Approximate values from a learned model

[ML-r2SCAN] cubic MgZrRhGa intermetallic in No. 216: bulk modulus = 132 GPa
[ML-r2SCAN] tetragonal CaPdAl2 intermetallic in No. 99: bulk modulus = 65 GPa
[ML-r2SCAN] NbMnZn2 in P4/mmm: bulk modulus = 124 GPa
[ML-r2SCAN] rhombohedral SiAg3 in No. 166: bulk modulus = 102 GPa
[ML-r2SCAN] Pd2CuW in P-4m2: bulk modulus = 224 GPa
[ML-r²SCAN+U] rhombohedral KMo(SO4)2 in No. 146: bulk modulus = 34.7 GPa
[ML-r2SCAN] tetragonal Pt2NiGe (platinum nickel germanide) in No. 139: bulk modulus = 228 GPa
[ML-r²SCAN+U] monoclinic LiNiTi(PO4)2 in No. 11: bulk modulus = 102 GPa
[ML-r²SCAN+rVV10] hexagonal CsAl14Cu3Ge21Se16 in No. 194: bulk modulus = 46.8 GPa
[ML-r²SCAN+rVV10] SrAlGeN3 in Pc: bulk modulus = 153 GPa
[ML-r2SCAN] hexagonal Ti4PtC2Sb in No. 187: bulk modulus = 176 GPa
[ML-r2SCAN] Mg5InGa2 in Imm2: bulk modulus = 47.9 GPa
[ML-r2SCAN] cubic Ta6MnIn intermetallic in No. 200: bulk modulus = 182 GPa
[ML-r2SCAN] hexagonal Nb6Co6SiGe5B3 in No. 194: bulk modulus = 216 GPa
[ML-r2SCAN] orthorhombic SrNiGe3Se8 in No. 65: bulk modulus = 26.9 GPa
[ML-r²SCAN+rVV10] monoclinic BaAg2SiTe2Se2 in No. 5: bulk modulus = 35.9 GPa
[ML-r2SCAN] trigonal Sr3Ir2In2 intermetallic in No. 164: bulk modulus = 42.2 GPa
[ML-r²SCAN+rVV10] tetragonal LiInP2 (lithium indium phosphide) in No. 113: bulk modulus = 47.9 GPa
[ML-r2SCAN] monoclinic Y2Ti3In4 intermetallic in No. 14: bulk modulus = 79 GPa
[ML-r2SCAN] orthorhombic Ti2InP (titanium indium phosphide) in No. 59: bulk modulus = 107 GPa
[ML-r2SCAN] orthorhombic Sr2PdCu2 intermetallic in No. 71: bulk modulus = 50.0 GPa
[ML-r2SCAN] triclinic SmCuW2O8 (samarium copper tungsten oxide) in No. 2: bulk modulus = 98 GPa
[ML-r2SCAN] KGeB3 in P63cm: bulk modulus = 89 GPa
[ML-r2SCAN] tetragonal Cd7Be8SnO16 (cadmium beryllium tin oxide) in No. 82: bulk modulus = 151 GPa